Estimates from a network trained on simulations for real and hypothetical materials (not calculations).

| Crystal | Symmetry | Functional | Surface energy γ [J m-2] |
|---|---|---|---|
| Y2CaO4(3-2-12) | R-3, no. 148 | ML-DFT (r2SCAN) | 1.15 |